Estimates, from a fitted model

For each compound: ML-estimated total thermal conductivity [W/(m K)]; ML-estimated shear modulus [gigapascals]; ML-estimated Debye temperature [K]; ML-estimated atomic volume Ω [Å^3]
CrTe3Se = 1.3 19.3 190 26
Tl$_3$SbSe$_3$ = 0.32 6.4 110 30
Li$_6$Ge$_2$S$_7$ = 3.4 17.7 350 19.5
Rb2CdF4 = 1.7 16.7 250 19.1
Ca$_2$BaSb$_2$ = 2.9 18.7 210 38
Ca$_{1.004}$Ba$_{0.982}$Cr$_{0.0006}$Fe$_{0.0104}$Mn$_{0.003}$Ti$_2$O$_6$ = 3.3 87 500 12.1
CaS$_{0.75}$Te$_{0.25}$O$_4$ = 2.8 30.0 410 13.0
CuCr$_{1.4}$Sn$_{0.6}$S$_4$ = 1.4 36.3 310 18.1